Surrogate-model predictions for possibly hypothetical materials

We ran ML-DFT-r2SCAN on a (11-21)-oriented surface of Mn2NiSi2 [P63mc] and found that its surface energy σ is 1.69 J/m^2.
We ran ML-DFT-r2SCAN on ErTl [Pm-3m] and found that its shear modulus μ is 19.4 GPa.
When diffusion of interstitial Zn in ordered ZnTe0.25Se0.75 [P-43m] (ion charge: 2, path: the easiest) is calculated with ML-HSE06 on a learned potential's paths, the activation energy for migration is 0.51 eV.
When Ba2SnO3 [Pnma] is calculated with ML-r2SCANh (remark: without LO-TO splitting), the maximum zone-center phonon frequency (no LO-TO splitting) is 581 cm^-1.